Q: What does ML-r2SCAN+rVV10 give for melt-quenched amorphous Ta0.62Si0.18Lu0.13La0.07Ox (remark: a learned potential made the glass)?
A: The mass density (ρ) is 6.8 g/cm3.